Values estimated by a neural network for known or invented materials (not first-principles results).

We ran ML-HSE on a (110)-oriented CoYO2Cl surface in Cmcm, orthorhombic (from the bulk band edges) and found that its ionization potential is 6.2 eV.